Estimates, from a fitted model

# ML-estimated fundamental band gap [eV]
Sr6Zr4Eu3Au3O13 = 0.91
GaKCs2Cl6 = 5.37
YPrSbClO4 = 2.82
Li3NdSb2 = 0.53
VCu3Se0.4S3.6 = 1.34
TiMgTbNdO6 = 3.70
CsSrH3 = 4.52
gadolinium titanium niobate (GdTiNbO6) (Pnma) = 3.63